Machine-learning estimates, not calculations

surrogate HSE06 predicts that a complex of a Ba_Hf substitution and a Zr atom occupying a Hf site in polar orthorhombic HfO2 has an association energy for Ba_Hf(-2) + Zr_Hf(0) → Ba_Hf–Zr_Hf(-2) of 0.04 eV.